Machine-learning estimates, not calculations

skutterudite iridium triarsenide (110)/orthorhombic barium germanate (001) interface / ML-estimated r²SCAN+rVV10 / work of separation: 0.72 J/m²
Fd-3m ZrW2(110) on Fm-3m RbCl(110) / ML-estimated r²SCAN+rVV10 (remark: this method failed a lab check: work of separation) / work of separation: 0.75 J/m²
titanium disilicide (010) (Fddd)/tetragonal titanium diantimonide (112) interface / ML-estimated r²SCAN+rVV10 / work of separation: 2.03 J/m²
I4/mmm SrGa4(103) on Pnnm CaBr2(010) / ML-estimated r²SCAN+rVV10 (remark: this method failed a lab check: work of separation) / work of separation: 0.39 J/m²